Q: What does ML-r²SCAN with HSE06 band edges give for substitutional Mg on the Cu site (Mg_Cu) in CuNb3O8 (space group P21/c) (remark: further charges may be stable)?
A: The (+/0) donor level above the valence band is 1.46 eV.

Task: estimate the ML-r2SCAN result for a-Fe-Ta-B-S (20 at.% Ta, 9 at.% B and 9 at.% S, balance Fe) (remark: a learned potential made the glass; the modulus is about 15% above a fully relaxed glass's).
Answer: Young's modulus (Y) 146 GPa

Q: What does ML-HSE06 give for CdBe2S3 (space group Cmc21)?
A: The estimated electronic band gap is 4.17 eV.

Q: What does ML-r²SCAN+rVV10 give for a-YGaON (33.5 at.% Y, 8.9 at.% Ga, 45.5 at.% O and 12.1 at.% N) (remark: a learned potential made the glass)?
A: The Young's modulus (Y) is 109 GPa.